Surrogate-model predictions

Task: estimate the ML-estimated r2SCAN result for mobile interstitial Au [0] in Si3N4 (P63/m) (β-phase).
Answer: diffusion barrier 0.25 eV

Task: estimate the ML-HSE06 result for P on Ge's site next to interstitial Be in diamond-cubic Ge (Fd-3m).
Answer: charge-conserving binding energy for P_Ge(+1) + Be_i(0) → P_Ge–Be_i(+1) 0.46 eV

Q: What does ML-predicted HSE06 give for Zr-site Ca with an adjacent Zr vacancy carrying total charge -6 in ZrO2 (P42/nmc) (tetragonal)?
A: The migration barrier is 2.95 eV.

Task: estimate the ML-predicted HSE06 result for the first-neighbour pair formed by one Sn atom in place of a host La atom and one Re atom in place of a host La atom in hexagonal La2O3 (P-3m1).
Answer: binding energy (positive if they attract) (Re_La(-1) + Sn_La(-1) → Re_La–Sn_La(-2)) 0.43 eV

Q: What does ML-predicted r2SCAN give for Fe(Zn) diffusing via V(Zn) in the 0 charge state in ZnO (P63mc) (wurtzite)?
A: The migration barrier is 1.18 eV.

Task: estimate the surrogate HSE06 result for the Mo-on-In substitution immediately neighbouring Cl occupying one O site in c-In2O3.
Answer: stabilization energy of the pair in Cl_O(+1) + Mo_In(+1) → Cl_O–Mo_In(+2) -0.46 eV

Task: estimate the ML-r2SCAN result for interstitially diffusing Sc carrying total charge +3 in silicon.
Answer: hopping barrier for long-range diffusion 1.37 eV

Q: What does ML-estimated HSE06 give for Br on O's site next to Mg on Hf's site in monoclinic HfO2 (P21/c)?
A: The binding energy (positive if they attract) (Fermi level at the host's own trapped hole's level) is 1.29 eV.

Task: estimate the ML-predicted HSE06 result for interstitial Cu next to interstitial Na in α-Al2O3 (remark: shallow levels aren't counted).
Answer: ε(+4/+3) − E_V 0.46 eV

Q: What does ML-estimated HSE06 give for Cl on As's site next to In on Ga's site in ZB GaAs?
A: The binding energy of the neutral pair is 0.42 eV.

Q: What does surrogate HSE06 give for a complex of Mg substituting for C and an extra, interstitial F atom in 4H-SiC?
A: The binding energy associated with Mg_C(-1) + F_i(-1) → Mg_C–F_i(-2) is 0.79 eV.

Q: What does estimated HSE06 give for Br substituting for O immediately neighbouring a single Cr interstitial in α-quartz SiO2 (remark: shallow levels aren't counted)?
A: The (+2/+1) level measured from the valence band maximum is 2.98 eV.

Task: estimate the surrogate HSE06 result for a complex of the V_O defect and a vacant O site at nearest-neighbour separation in HfSiO4 (I41/amd) (remark: shallow levels aren't counted).
Answer: E_C − ε(+4/+2) 4.2 eV

Task: estimate the ML-predicted HSE06 result for one Ag atom in place of a host Mg atom and the S-on-O substitution side by side in rock-salt MgO (remark: shallow levels aren't counted).
Answer: +1/0 charge-state transition energy above the VBM 1.11 eV

Q: What does surrogate r2SCAN give for Co in interstitial configuration in the +1 charge state in GeO2 (P3121) (α-quartz)?
A: The hopping barrier for long-range diffusion is 0.32 eV.

Q: What does ML-estimated HSE06 give for Ru on interstitial sites in the +2 charge state in CdTe (zinc-blende)?
A: The diffusion barrier is 1.06 eV.

Q: What does ML-predicted HSE06 give for the Nb_Si substitutional defect with substitutional Al on the Si site as its nearest neighbour in sinoite (Si2N2O)?
A: The fixed-charge binding energy (q = 0) is 0.88 eV.

Task: estimate the ML-estimated HSE06 result for the nearest-neighbour configuration of a vacancy on the As sublattice and an interstitial Ni atom in zinc-blende AlAs (remark: shallow levels aren't counted).
Answer: thermodynamic charge transition level (+1/0) from the valence band 1.16 eV

Task: estimate the ML-predicted HSE06 result for a complex of the P monovacancy and substitutional C on the Ga site at nearest-neighbour separation in zinc-blende GaP (remark: shallow levels aren't counted).
Answer: (0/-1) level measured from the valence band maximum 1.5 eV

Q: What does ML-r2SCAN give for interstitial P atoms carrying total charge +1 in wurtzite AlN?
A: The migration barrier is 1.22 eV.

Q: What does ML-HSE06 give for a nearest-neighbor pair of an extra, interstitial Fe atom and Te substituting for O in HfZrO4 (Pc) (an ordered alloy)?
A: The binding energy associated with Te_O(+2) + Fe_i(+3) → Te_O–Fe_i(+5) is -0.4 eV.

Q: What does ML-predicted r2SCAN give for F_Se–V_Se pair [+1] in zinc-blende ZnSe?
A: The migration barrier is 2.16 eV.

Task: estimate the ML-predicted HSE06 result for a nearest-neighbor pair of a Nb_Ga substitution and a Mo_Ga substitution in β-Ga2O3.
Answer: binding energy of the complex formed via Mo_Ga(+2) + Nb_Ga(+2) → Mo_Ga–Nb_Ga(+4) -1.26 eV

Task: estimate the ML-predicted HSE06 result for the 1NN complex of one Sr atom in place of a host Ga atom with Ca occupying one Ga site in CuAu-I ordered InGaAs2 (P-4m2) (an ordered alloy).
Answer: association energy for Ca_Ga(-1) + Sr_Ga(0) → Ca_Ga–Sr_Ga(-1) 0 eV